{"compound": "boron subarsenide (B6As)", "space_group": "Pmna", "system": "O_As defect", "method": "ML-DFT-HSE06", "remark": "further charges may be stable", "acceptor level (-/0) above Ev [eV]": 2.36}
{"compound": "ScSiS3", "space_group": "R-3", "system": "N_S defect", "method": "ML-r²SCAN+rVV10 with HSE06 band edges", "remark": "further charges may be stable", "acceptor level (-/0) above Ev [eV]": 0.81}
{"compound": "dysprosium oxide (Dy2O3)", "space_group": "C2/m", "system": "B_O defect", "method": "ML-DFT-HSE06", "remark": "further charges may be stable; 4f levels left out", "acceptor level (-/0) above Ev [eV]": 3.14}
{"compound": "strontium selenide (SrSe)", "space_group": "Fm-3m", "system": "P_Se defect", "method": "ML-r²SCAN+rVV10 with HSE06 band edges", "remark": "further charges may be stable", "acceptor level (-/0) above Ev [eV]": 1.27}
{"compound": "gallium(III) telluride (Ga2Te3)", "space_group": "Cc", "system": "Mg_Ga defect", "method": "ML-r²SCAN+rVV10 with HSE06 band edges", "remark": "further charges may be stable", "acceptor level (-/0) above Ev [eV]": 0.07}
{"compound": "InIrZrMg", "space_group": "F-43m", "system": "Mn_In defect", "method": "ML-r²SCAN with HSE06 band edges", "remark": "further charges may be stable", "acceptor level (-/0) above Ev [eV]": 0.28}
{"compound": "In2TlAgS4", "space_group": "Fmm2", "system": "V_S defect", "method": "ML-DFT-HSE06", "remark": "further charges may be stable", "acceptor level (-/0) above Ev [eV]": 1.76}
{"compound": "AlGaF6", "space_group": "R-3", "system": "O_F defect", "method": "ML-r²SCAN with HSE06 band edges", "remark": "further charges may be stable", "acceptor level (-/0) above Ev [eV]": 5.04}
{"compound": "TaZnO3F", "space_group": "P-1", "system": "V_O defect", "method": "ML-DFT-HSE06", "remark": "further charges may be stable", "acceptor level (-/0) above Ev [eV]": 4.99}
{"compound": "Mg2V2O7", "space_group": "C2/c", "system": "Mg on V's site", "method": "ML-DFT-HSE06", "remark": "further charges may be stable", "acceptor level (-/0) above Ev [eV]": 2.90}
{"compound": "Al2Ag2SeS3", "space_group": "C2", "system": "V_Ag defect", "method": "ML-DFT-HSE06", "remark": "further charges may be stable", "acceptor level (-/0) above Ev [eV]": 0.25}
{"compound": "Cu16Ge7SeS24", "space_group": "Cmcm", "system": "F on S's site", "method": "ML-r²SCAN with HSE06 band edges", "remark": "further charges may be stable", "acceptor level (-/0) above Ev [eV]": 0.77}